Machine-learning estimates, not calculations

surrogate r2SCAN+rVV10 run on film of FeNi(100) [P4/mmm] on Cr3Si(100) [Pm-3n] finished: work of separation W_sep = 4.98 J m-2
surrogate r2SCAN+rVV10 run on film of CuSe2(101) [Pnnm] on Pt2Si(100) [I4/mmm] finished: work of separation W_sep = 1.18 J m-2
surrogate r2SCAN+rVV10 run on film of NbB(001) [Cmcm] on Te(10-10) [P3121] (remark: this method failed a lab check: work of separation) finished: work of separation W_sep = 2.24 J m-2
surrogate r2SCAN+rVV10 run on N-terminated antiperovskite-type Ti3AlN(001)–Mo(110) interface (remark: this method has passed no lab check, and failed one on pairs that react) finished: work of separation W_sep = 3.8 J m-2
surrogate r2SCAN+rVV10 run on Fm-3m NdSe(100) on Fm-3m NbC(100) finished: work of separation W_sep = 1.34 J m-2
surrogate r2SCAN+rVV10 run on film of Tm(10-10) [P63/mmc] on ScPd3(100) [Pm-3m] finished: work of separation W_sep = 3.83 J m-2
surrogate r2SCAN+rVV10 run on film of WP2(010) [Cmc21] on Zr2InN(10-10) [P63/mmc] finished: work of separation W_sep = 2.44 J m-2
surrogate r2SCAN+rVV10 run on film of YB2(10-11) [P6/mmm] on SnO2(110) [P42/mnm] (remark: this method failed a lab check: work of separation) finished: work of separation W_sep = 2.26 J m-2
surrogate r2SCAN+rVV10 run on film of Zn(10-10) [P63/mmc] on BeS(110) [F-43m] (remark: this method failed a lab check: work of separation) finished: work of separation W_sep = 0.36 J m-2
surrogate r2SCAN+rVV10 run on Ca(001) on ReO3(110) (rhenium trioxide structure) (remark: this method has passed no lab check, and failed one on pairs that react) finished: work of separation W_sep = 2.75 J m-2
surrogate r2SCAN+rVV10 run on film of Ta(110) [Im-3m] on Zr3AlN(010) [Cmcm] finished: work of separation W_sep = 4.41 J m-2
surrogate r2SCAN+rVV10 run on film of BaAu2P4(001) [Fddd] on Na2PtO2(001) [Immm] finished: work of separation W_sep = 0.71 J m-2
surrogate r2SCAN+rVV10 run on Fm-3m Co(111) on P6222 NbSi2(0001) finished: work of separation W_sep = 4.29 J m-2
surrogate r2SCAN+rVV10 run on film of RuAl(100) [Pm-3m] on LaPd3(100) [Pm-3m] finished: work of separation W_sep = 4.7 J m-2
surrogate r2SCAN+rVV10 run on CuZn(110) on SnO2-ended BaSnO3(001) (cubic perovskite structure) (remark: this method failed a lab check: a work of adhesion's change between two substrates) finished: work of separation W_sep = 1.51 J m-2
surrogate r2SCAN+rVV10 run on film of Ti2AlC(0001) [P63/mmc] on ZrNi3(10-10) [P63/mmc] finished: work of separation W_sep = 4.91 J m-2
surrogate r2SCAN+rVV10 run on Pmmn Cu3Sn(001) on I41/amd Mo2N(100) finished: work of separation W_sep = 2.45 J m-2
surrogate r2SCAN+rVV10 run on film of Ni3B(010) [Pnma] on RbAlF4(100) [P4/mbm] (remark: this method failed a lab check: work of separation) finished: work of separation W_sep = 0.62 J m-2
surrogate r2SCAN+rVV10 run on film of YP(100) [Fm-3m] on Ba2Nb5O9(001) [P4/mmm] finished: work of separation W_sep = 1.68 J m-2
surrogate r2SCAN+rVV10 run on rock salt-type TiN(001)–Pt(001) interface (remark: this method has passed no lab check, and failed one on pairs that react) finished: work of separation W_sep = 3.08 J m-2
surrogate r2SCAN+rVV10 run on film of Cu3Ge(100) [Pmmn] on BaSi2O5(100) [Pnma] (remark: this method failed a lab check: work of separation) finished: work of separation W_sep = 0.31 J m-2
surrogate r2SCAN+rVV10 run on film of SrAg5(0001) [P6/mmm] on TaTe4(100) [P4/mcc] finished: work of separation W_sep = 1.16 J m-2
surrogate r2SCAN+rVV10 run on FeSi-type CoSi(001)–Pt(111) interface (remark: this method has passed no lab check, and failed one on pairs that react) finished: work of separation W_sep = 3.82 J m-2
surrogate r2SCAN+rVV10 run on scheelite-type CaMoO4(112)–Sn(100) interface (remark: this method failed a lab check: a work of adhesion's change between two substrates) finished: work of separation W_sep = 0.4 J m-2
surrogate r2SCAN+rVV10 run on film of TiRu(100) [Pm-3m] on SrHCl(001) [P4/nmm] (remark: this method failed a lab check: work of separation) finished: work of separation W_sep = 0.81 J m-2
surrogate r2SCAN+rVV10 run on Pm-3m ScPd3(100) on P42/mmc PtS(101) (remark: this method failed a lab check: work of separation) finished: work of separation W_sep = 2.67 J m-2
surrogate r2SCAN+rVV10 run on film of MgAl2O4(100) [Fd-3m] on Ba2MgWO6(100) [Fm-3m] finished: work of separation W_sep = 2.09 J m-2
surrogate r2SCAN+rVV10 run on film of Au(100) [Fm-3m] on Ba3GeO(010) [Pnma] (remark: this method failed a lab check: work of separation) finished: work of separation W_sep = 1.22 J m-2
surrogate r2SCAN+rVV10 run on film of TiAlN2(001) [P4/mmm] [rock salt (100)] on ZrSi(010) [Cmcm] finished: work of separation W_sep = 1.99 J m-2
surrogate r2SCAN+rVV10 run on film of Mo2B(001) [I4/mcm] on BaTiO3(100) [P4mm] (remark: this method failed a lab check: work of separation) finished: work of separation W_sep = 3.46 J m-2
surrogate r2SCAN+rVV10 run on I4/mmm HfH2(112) on R-3c Al2O3(01-12) (remark: this method failed a lab check: work of separation) finished: work of separation W_sep = 1.69 J m-2
surrogate r2SCAN+rVV10 run on film of CoSn(10-10) [P6/mmm] on YH2(111) [Fm-3m] finished: work of separation W_sep = 2.11 J m-2